Machine-learning estimates, not calculations

[surrogate r2SCAN+rVV10] I4/mmm ZrAl3(101) on Fm-3m Li2Te(111) (remark: this method failed a lab check: work of separation): work of separation = 0.71 J/m²